1. CuGaO2 (R-3m), Cu_Ga defect: ML-DD-RSH-CAM (remark: further charges may be stable) transition level ε(0/−) measured from the VBM 0.9 eV
2. I4/mcm W5Si3(110) on Fm-3m Au(111): ML-r2SCAN+rVV10 (remark: this method failed a lab check) work of separation per unit area 3.2 J m-2
3. RaSe (Fm-3m), (110) surface plane, from the bulk band edges: ML-r2SCAN+rVV10 ionization potential (IP) 4.5 eV
4. Si16.8Ti14.7Mg2.7O65.8 glass: ML-DFT (r2SCAN) (remark: a learned potential made the glass) per-atom formation energy -2.9 eV per atom
5. Ir alloyed with O (T = 650 K): ML-DFT (r2SCAN) ΔG_seg (bulk → GB) -1.4 eV
6. Ir(001) deposited on YF3(010) (β-YF3 structure): ML-r2SCAN+rVV10 (remark: this method failed a lab check) interface separation energy 0.5 J m-2
7. LaCuTe2 (P21/c): ML-r2SCAN+rVV10 effective mass of electrons 0.5 m_e
8. Cu2Rh3 (I4/mmm): ML-OFR2 predicted band gap 0.0 eV
9. Pt(001) on NaTaO3(010) (orthorhombic perovskite structure): ML-r2SCAN+rVV10 (remark: this method failed a lab check) interface separation energy 0.8 J m-2
10. interface of In0.375Al0.3125Ga0.3125P with Ga0.3125Al0.6875As, coherently strained to (001)-oriented AlAs: ML-HSE06 with spin–orbit coupling (remark: this method failed a lab check) valence band offset of In0.375Al0.3125Ga0.3125P with respect to Al0.6875Ga0.3125As -0.2 eV
11. amorphous La40Al36Zr16Hf8 oxide: ML-r2SCAN with HSE06's shift (remark: a learned potential made the glass; this method failed a lab check) predicted E_Tauc 5.5 eV
12. ordered Hg0.25Cd0.75Se (Pmn21), Au_Hg defect: ML-hybrid DFT (HSE06) (remark: further charges may be stable) transition level ε(0/−) measured from the VBM 0.6 eV
13. HfS2 (Fd-3m), Cu_i defect, in the growth regime where the defect forms most readily: ML-r2SCAN with HSE06 band edges (remark: further charges may be stable) defect formation energy at mid-gap -0.6 eV
14. film of tetragonal CuInS2(110) on VRu3(100) (Pm-3m): ML-r2SCAN+rVV10 (remark: this method failed a lab check) work of separation per unit area 2.9 J m-2
15. Na2Zn2Al7P9 (R3): ML-hybrid DFT (HSE06) predicted band gap 2.1 eV
16. VPt2 contact to AlGaAs2(110): ML-r2SCAN with HSE06 band edges (remark: this method failed a lab check) electron barrier height 0.9 eV
17. B6RhBi (Pm-3): ML-DFT (r2SCAN) bulk modulus B0 179 GPa
18. CsK2Ho(PO4)2 (P-3m1): ML-DFT (r2SCAN) bulk modulus B0 62 GPa
19. InAlSn3N4 (R3m), neutral V_N defect, at the N-rich extreme: ML-DFT (r2SCAN) E_form 1.0 eV
20. Ga7SnP2Se5 (P-31m): ML-DD-r2SCANH with spin-orbit coupling predicted band gap 1.1 eV
21. AlV9Zn6Ga9Fe3 (C2/m): ML-DFT (r2SCAN) predicted band gap 0.0 eV
22. Cd4Si3Ag2As6P4 (C2/c): ML-r2SCAN+rVV10 (remark: without LO-TO splitting) highest phonon wavenumber at q = 0 (without LO–TO splitting) 470 cm-1
23. Ag4Ir6O19 (I23): ML-DFT (r2SCAN) (remark: without LO-TO splitting) highest phonon wavenumber at q = 0 (without LO–TO splitting) 708 cm-1
24. Sc5Ti3Pd8 (Pm-3m): ML-DFT (PBEsol) modulus of rigidity 32 GPa
25. Rh in Cu at 850 K: ML-DFT (r2SCAN) ΔG_seg (bulk → GB) -0.1 eV
26. Pr2AgH4N2Cl4 (P-4m2): ML-DFT (r2SCAN) bulk modulus B0 37 GPa
27. Zr3CTe (Pnma), (010) surface plane: ML-r2SCAN+rVV10 γ_surf 1.4 J m-2
28. HgZnS2 (P1): ML-r2SCAN+rVV10 E_f -0.6 eV per atom
29. AlAs (P42/mnm), (100) surface plane: ML-DFT (r2SCAN) γ_surf 0.6 J m-2
30. LaIr4Ge6 (I-42m), neutral Ir vacancy, Ir-rich: ML-DFT (r2SCAN) E_form 2.2 eV
31. CuZn(110) deposited on Si3N4(10−10) (β-silicon nitride structure): ML-r2SCAN+rVV10 with HSE06 band edges electron barrier height 3.6 eV
32. Cu2WO5 (C2/m), (10-1) surface plane, from the bulk band edges: ML-DFT (r2SCAN) ionization potential (IP) 6.6 eV